ThHfC2 (I4_1/amd) / ML-r²SCAN / formation energy -0.55 eV per atom
Li2KCsSe2 (P4mm) / ML-r2SCAN+rVV10 / formation energy -1.40 eV per atom